Surrogate-model predictions

We ran ML-HSE06 on the Li_i defect as a nearest neighbour of substitutional Se on the Si site in diamond cubic Si and found that its binding energy (positive if they attract) (between neutral defects) is 0.54 eV.

When a nearest-neighbor pair of an extra, interstitial beryllium atom and scandium replacing a hafnium atom in polar orthorhombic HfO2 is calculated with surrogate HSE06, the pair binding energy at total charge -1 is 0.19 eV.